| crystal | symmetry | theory | mean electron mass [m_e] |
|---|---|---|---|
| CaSc2O4 | Imma | ML-DFT (r2SCAN) | 0.95 |
| Ca5Mg3TaIrO12 | #4 | ML-DFT (r2SCAN) | 2.9 |
| KBa7AcTi7S30 | #2 | ML-r2SCAN+rVV10 | 4.7 |
| HoWO4Cl | #15 | ML-r2SCAN+U | 1.62 |
| Li2ZnI4 (lithium zinc iodide) | #121 | ML-r2SCAN+rVV10 | 0.62 |
| Y2ZnTi2S7 | #146 | ML-DFT (r2SCAN) | 2.20 |
| Na12Cr12Si3SnSe32 | #166 | ML-DFT (r2SCAN) | 0.83 |
| Cu15Re6Ni8O44 | #66 | ML-r2SCAN+U | 5.4 |